Values estimated by a neural network for real and hypothetical materials:

Q: What does ML-r2SCAN, quasi-harmonic to first order give for Ta₅Al₂C₃ in R-3m, No. 166?
A: The α_V/3 at 300 K (r2SCAN) is 6.0 ppm/°C.

Q: What does ML-r2SCAN give for AlV₈Ge₁₁S₃ in P1, No. 1?
A: The α_V/3 at 300 K is 10.4 ppm/°C.

Q: What does ML-r2SCAN give for Ti₂PdGe₂ in C2/m, No. 12?
A: The α_V/3 at 300 K is 10.9 ppm/°C.

Q: What does ML-r2SCAN, quasi-harmonic to first order give for Pt₂HfO₆ in P-31m, No. 162?
A: The α_V/3 at 300 K (r2SCAN) is 3.7 ppm/°C.

Q: What does ML-r2SCAN, quasi-harmonic to first order give for Zr₄ON₄ in C2/m, No. 12?
A: The α_V/3 at 300 K (r2SCAN) is 6.7 ppm/°C.

Task: estimate the ML-r2SCAN result for V₂Mg in I4/mcm, No. 140.
Answer: α_V/3 at 300 K 12.3 ppm/°C

Q: What does ML-r2SCAN, quasi-harmonic to first order give for Nd₄SmN₄ in C2/m, No. 12?
A: The α_V/3 at 300 K (r2SCAN) is 8.0 ppm/°C.

Task: estimate the ML-r2SCAN result for Ga₂Te₃ (digallium tritelluride) in Cc, No. 9.
Answer: α_V/3 at 300 K 10.6 ppm/°C

Q: What does ML-r2SCAN give for Ti₃GeO₈ in P-43m, No. 215?
A: The α_V/3 at 300 K is 7.7 ppm/°C.

Q: What does ML-r2SCAN, quasi-harmonic to first order give for Li₃Hf₄Th₂N₉ in Ama2, No. 40?
A: The α_V/3 at 300 K (r2SCAN) is 8.6 ppm/°C.

Task: estimate the ML-r2SCAN, quasi-harmonic to first order result for CdPtRh₂S in R3m, No. 160.
Answer: α_V/3 at 300 K (r2SCAN) 11.0 ppm/°C

Q: What does ML-r2SCAN give for Ti2GeSi3 in Pmmn?
A: The α_V/3 at 300 K is 9.7 ppm/°C.